Machine-learning estimates (not first-principles results):

Q: What does ML-r2SCAN give for Hf₅Zr₂ZnSnSb₃ (Cmcm) (remark: without LO-TO splitting)?
A: The ω_max(Γ) is 245 cm⁻¹.